Estimates from a network trained on simulations for real and hypothetical materials (not calculations).

[ML-r2SCAN+rVV10 with HSE06 band edges] interface between NiAl (110) and rock salt-structured CaO (110): n-type Schottky barrier = 1.76 eV
[ML-r2SCAN+rVV10 with HSE06 band edges] Pt(001) on SnO2(110) (rutile structure): n-type Schottky barrier = 0.23 eV
[ML-r2SCAN+rVV10 with HSE06 band edges] interface between Pd (111) and wurtzite-structured ZnO (10−10): n-type Schottky barrier = 0.67 eV
[ML-r2SCAN+rVV10 with HSE06 band edges] Mo(110) on Ca-ended CaTiO3(010) (orthorhombic perovskite structure): n-type Schottky barrier = 0.35 eV
[ML-r2SCAN+rVV10 with HSE06 band edges] interface between In (101) and Ti-terminated tetragonal perovskite-structured PbTiO3 (100): n-type Schottky barrier = 0.61 eV
[ML-r2SCAN+rVV10 with HSE06 band edges] Pd(001) on CaO(110) (rock salt structure): n-type Schottky barrier = 2.76 eV
[ML-r2SCAN+rVV10 with HSE06 band edges] interface between W (110) and rutile-structured ZnF2 (110): n-type Schottky barrier = 1.65 eV
[ML-r2SCAN+rVV10 with HSE06 band edges] Pd(001) on Li3PO4(110) (lithiophosphate structure): n-type Schottky barrier = 5.02 eV
[ML-r2SCAN+rVV10 with HSE06 band edges] interface between Mo (110) and wurtzite-structured GaN (10−10): n-type Schottky barrier = 1.13 eV
[ML-r2SCAN+rVV10 with HSE06 band edges] interface between Y (0001) and rock salt-structured LiF (001): n-type Schottky barrier = 4.21 eV
[ML-r2SCAN+rVV10 with HSE06 band edges] interface between Al (111) and scheelite-structured BaWO4 (101): n-type Schottky barrier = 1.71 eV
[ML-r2SCAN+rVV10 with HSE06 band edges] interface between RuAl (110) and berlinite-structured AlPO4 (10−12): n-type Schottky barrier = 2.86 eV